Learned estimates of DFT results for materials that may not exist (not simulated directly):

formula, symmetry, case, theory, result
beryllium silicate, "Pnnm, No. 58", at 300 K, ML-r²SCAN, isotopically pure lattice thermal conductivity 47 W/(m K)
manganese metasilicate, "R3c, No. 161", at 300 K, ML-r2SCAN+U, isotopically pure lattice thermal conductivity 10.2 W/(m K)
Rb₂PaUSe₆, "Fm3̄m, No. 225", temperature: 300, ML-r2SCAN+rVV10, mean lattice thermal conductivity with one isotope of each element at 300 K by the Boltzmann equation in r2SCAN 1.59 W/(m K)
Rb₂GeSi₆O₁₅, "Cm, No. 8", temperature: 300, ML-r²SCAN, mean lattice thermal conductivity with one isotope of each element at 300 K by the Boltzmann equation in r2SCAN 1.41 W/(m K)